Estimated by a model fitted to DFT

When a Zr5Ge3(10-10)/TiCoSb(110) junction is calculated with ML-predicted r²SCAN+rVV10 (remark: this method failed a lab check: work of separation), the work of interfacial separation is 3.19 J m⁻². When a Tc(10-11)/WSi2(101) junction is calculated with ML-predicted r²SCAN+rVV10, the work of interfacial separation is 4.77 J m⁻². When a Ra(100)/GeSe(001) junction is calculated with ML-predicted r²SCAN+rVV10 (remark: this method failed a lab check: work of separation), the work of interfacial separation is 1.53 J m⁻². We ran ML-predicted r²SCAN+rVV10 on a Zr3AlN(010)/FeAl6(001) junction and found that its work of interfacial separation is 3.69 J m⁻². When I4/mmm TiGa3(112) on Pna21 ZnSiN2(010) is calculated with ML-predicted r²SCAN+rVV10 (remark: this method failed a lab check: work of separation), the work of interfacial separation is 2.23 J m⁻². We ran ML-predicted r²SCAN+rVV10 on a hexagonal Co(0001)/TaN(11-20) [P-62m] junction and found that its work of interfacial separation is 2.98 J m⁻². When a MoN(10-10)/HfSiS(001) junction is calculated with ML-predicted r²SCAN+rVV10, the work of interfacial separation is 0.88 J m⁻². We ran ML-predicted r²SCAN+rVV10 on a Bi4Te3(10-11)/Hf2N2S(01-11) junction and found that its work of interfacial separation is 0.46 J m⁻². We ran ML-predicted r²SCAN+rVV10 on an Ag(110)/YPtSb(110) junction (remark: this method failed a lab check: work of separation) and found that its work of interfacial separation is 1.71 J m⁻². We ran ML-predicted r²SCAN+rVV10 on I41md NbP(101) on I-42m Ag2BaGeS4(110) (remark: this method failed a lab check: work of separation) and found that its work of interfacial separation is 1.62 J m⁻². When P-31m Ta2N(0001) on P63/mmc Re(0001) is calculated with ML-predicted r²SCAN+rVV10, the work of interfacial separation is 6.04 J m⁻². When Bi(0001) on B-ended TiB2(0001) (aluminium diboride structure) is calculated with ML-predicted r²SCAN+rVV10 (remark: this method has passed no lab check, and failed one on pairs that react), the work of separation (WoS) is 1.44 J m⁻². When a LaGa2(10-12)/Li(110) junction is calculated with ML-predicted r²SCAN+rVV10, the work of interfacial separation is 1.74 J m⁻². When C2/m Nb2Se(100) on Cmcm CrB(021) is calculated with ML-predicted r²SCAN+rVV10, the work of interfacial separation is 3.49 J m⁻². We ran ML-predicted r²SCAN+rVV10 on a ZnTiO3(10-14)/Sr3GeO(100) junction and found that its work of interfacial separation is 1.39 J m⁻². We ran ML-predicted r²SCAN+rVV10 on a Mg3Sb2(0001)/BiI3(0001) junction and found that its work of interfacial separation is 0.47 J m⁻².